crystal; space group; theory; phonon free energy at 100 K [meV atom⁻¹]
K₃P₅O₁₄; P31m; ML-r2SCAN; 89.5